| formula | functional | remark | estimated Tauc bandgap Eg [eV] |
|---|---|---|---|
| amorphous HfSiAlLuON (13.5 at.% Hf, 11.8 at.% Si, 9 at.% Al, 6.5 at.% Lu, 29.6 at.% O and 29.6 at.% N) | ML-r2SCAN with HSE06's shift | a learned potential made the glass; this method failed a lab check | 3.87 |